Every entry in this file is a machine-learned estimate of what the listed functional would return, not a calculated or measured result. Some random noise has been added.

The binding energy Eb for neutral pair from neutral constituents (isolated defects minus complex) that estimated HSE06 assigns to a substitutional vanadium impurity at the Ce site paired with a Li interstitial defect in ceria (ceric oxide) (Fm-3m) is about 1.9 eV.
Question: For a defect pair of yttrium incorporated on the zinc sublattice and a nitrogen interstitial defect in zinc blende ZnS (F-43m), what is the complex binding energy for neutral defects (positive means attraction) in estimated HSE06? Answer: 3.2 eV.
Note on a rhenium–manganese defect pair (Re_N–Mn_Si) in sinoite (disilicon dinitride oxide): association energy (neutral pair from neutral constituents, energy released on pairing) with estimated HSE06 is 2.94 eV.
The estimated HSE06 value of the binding energy (positive if they attract) (between neutral defects) for the Ge_Si–Alᵢ complex in Si₂N₂O (No. 36) is about 0.84 eV.
